Estimated by a model fitted to DFT

CuAu-type In0.5Ga0.5As, nearest-neighbor S_As–Mo_In pair, modeled as an ordered alloy; estimated DFT-HSE06; Eb (positive = bound) for neutral pair from neutral constituents 0.2 eV
O1 Zn1, nearest-neighbor La_Zn–In_Zn pair; ML-predicted DFT-HSE06; Eb (positive = bound) for In_Zn (q = +1) + La_Zn (q = +1) → (In_Zn–La_Zn) (q = +2) -0.43 eV
Si, nearest-neighbor H_i–Cl_Si pair; estimated DFT-HSE06; Eb (positive = bound) for Cl_Si (q = +1) + H_i (q = -1) → (Cl_Si–H_i) (q = 0) 2.15 eV
Cu2 O1 (Pn-3m), nearest-neighbor Ti_Cu–Mg_Cu pair; surrogate DFT-HSE06; Eb (positive = bound) for Fermi level at the conduction band minimum 0.51 eV